Values estimated by a neural network for possibly hypothetical materials

| Compound | Space group | Method | Resistivity times mean free path along worst axis [×10⁻¹⁶ Ω m²] |
|---|---|---|---|
| orthorhombic Rh<sub>2</sub>Zn<sub>2</sub>As | Cmcm, No. 63 | ML-r2SCAN | 26.6 |
| orthorhombic Ca<sub>3</sub>Ta<sub>3</sub>Mg<sub>8</sub> | Immm, No. 71 | ML-r2SCAN | 45.6 |
| rhombohedral La<sub>4</sub>NiCu<sub>2</sub>Au | R-3m, No. 166 | ML-r2SCAN | 13.7 |
| orthorhombic NbSc<sub>2</sub>Si | Cmcm, No. 63 | ML-r2SCAN | 51 |